Estimated by a model fitted to DFT

Q: What does ML-estimated DFT-r2SCAN give for migration of the As<sub>O</sub>–V<sub>O</sub> pair in rock salt MgO (space group Fm-3m) (+3 charge state)?
A: The migration barrier is 2.88 eV.

Q: What does ML-DFT-HSE06 give for the (Ga<sub>As</sub> + Hf<sub>Ga</sub>) complex in zinc blende GaAs?
A: The binding energy for neutral defects (positive means attraction) is 1.53 eV.